- Au₂NiO₄Zr (P4/mmm, tetragonal): ML-r²SCAN+U vF,rms 3.91 ×10⁵ m/s
- TiCoCu6 (P4/mmm): ML-r2SCAN vF,rms 3.24 ×10⁵ m/s
- ScTe (Imma, orthorhombic): ML-r2SCAN vF,rms 4.60 ×10⁵ m/s
- Bi₃S₂₀TlY₂₄ (Cmm2, orthorhombic): ML-r2SCAN vF,rms 3.64 ×10⁵ m/s